Estimated by a model fitted to DFT

{"compound": "TiSi2 (010) [Cmcm]/cubic LaH2 (111) interface", "method": "estimated r2SCAN+rVV10", "work of separation W_sep [J m-2]": 2.37}
{"compound": "half-Heusler LiZnN (110)/orthorhombic ScAlN2 (010) [wurtzite (10-10)] interface", "method": "estimated r2SCAN+rVV10", "work of separation W_sep [J m-2]": 2.29}
{"compound": "P-3m1 MgI2(0001) on P-3m1 CaO2H2(0001)", "method": "estimated r2SCAN+rVV10", "work of separation W_sep [J m-2]": 0.18}
{"compound": "cubic NaBr (110)/monoclinic TiS3 (001) interface", "method": "estimated r2SCAN+rVV10", "work of separation W_sep [J m-2]": 0.24}
{"compound": "orthorhombic RuB2 (110)/fcc Rh (100) interface", "method": "estimated r2SCAN+rVV10", "work of separation W_sep [J m-2]": 4.95}
{"compound": "CsCl-type YbPd (110)/α-Pt2Si (112) interface", "method": "estimated r2SCAN+rVV10", "work of separation W_sep [J m-2]": 2.93}
{"compound": "L10 MnPt (001)/hexagonal TaSi2 (10-10) interface", "method": "estimated r2SCAN+rVV10", "work of separation W_sep [J m-2]": 3.74}
{"compound": "tetragonal TiH2 (101)/B2 YAg (100) interface", "method": "estimated r2SCAN+rVV10", "work of separation W_sep [J m-2]": 2.16}
{"compound": "P63/mmc Hf(10-11) on Pm-3m TmMg(100)", "method": "estimated r2SCAN+rVV10", "work of separation W_sep [J m-2]": 2.67}
{"compound": "tetragonal ZrH2 (112)/orthorhombic NiSi (011) interface", "method": "estimated r2SCAN+rVV10", "work of separation W_sep [J m-2]": 3.18}
{"compound": "L10 NbIr (101)/orthorhombic AuSn4 (001) interface", "method": "estimated r2SCAN+rVV10", "work of separation W_sep [J m-2]": 2.72}
{"compound": "brownmillerite-type Ca2Al2O5 (110)/rock-salt KF (100) interface", "method": "estimated r2SCAN+rVV10", "work of separation W_sep [J m-2]": 0.86}
{"compound": "rhombohedral Ni3Se2 (01-12)/rhombohedral PdCoO2 (01-12) interface", "method": "estimated r2SCAN+rVV10", "work of separation W_sep [J m-2]": 1.1}
{"compound": "monoclinic Bi2O3 (010)/orthorhombic MgB7 (011) interface", "method": "estimated r2SCAN+rVV10", "work of separation W_sep [J m-2]": 1.82}
{"compound": "scheelite-type SrZnF4 (001)/kesterite Cu2ZnSnS4 (001) interface", "method": "estimated r2SCAN+rVV10", "work of separation W_sep [J m-2]": 0.75}
{"compound": "tetragonal MoO2 (100)/cubic Rb2O (111) interface", "method": "estimated r2SCAN+rVV10", "remark": "this method failed a lab check: work of separation", "work of separation W_sep [J m-2]": 0.72}
{"compound": "fcc Au (100)/cubic K2Se (110) interface", "method": "estimated r2SCAN+rVV10", "remark": "this method failed a lab check: work of separation", "work of separation W_sep [J m-2]": 0.9}
{"compound": "I4/mcm CuAl2(211) on P-6m2 WC(11-20)", "method": "estimated r2SCAN+rVV10", "work of separation W_sep [J m-2]": 3.61}
{"compound": "TaN (10-10) [P-6m2]/tetragonal MnGa (001) interface", "method": "estimated r2SCAN+rVV10", "work of separation W_sep [J m-2]": 3.02}
{"compound": "cubic ZrIr3 (100)/tetragonal Pb2ZrTiO6 (100) [perovskite (110)] interface", "method": "estimated r2SCAN+rVV10", "remark": "this method failed a lab check: work of separation", "work of separation W_sep [J m-2]": 2.54}
{"compound": "cubic YSe (100)/orthorhombic LaYO3 (100) interface", "method": "estimated r2SCAN+rVV10", "remark": "this method failed a lab check: work of separation", "work of separation W_sep [J m-2]": 1.24}
{"compound": "Pd(111) on Al-ended V2AlC(0001) (211 MAX structure)", "method": "estimated r2SCAN+rVV10", "remark": "this method has passed no lab check, and failed one on pairs that react", "work of separation W_sep [J m-2]": 4.93}
{"compound": "cubic YbHg (110)/β-Mo2N (101) interface", "method": "estimated r2SCAN+rVV10", "work of separation W_sep [J m-2]": 2.71}
{"compound": "P6/mmm VB2(10-12) on I4/mmm Rb2HgO2(110)", "method": "estimated r2SCAN+rVV10", "remark": "this method failed a lab check: work of separation", "work of separation W_sep [J m-2]": 2.88}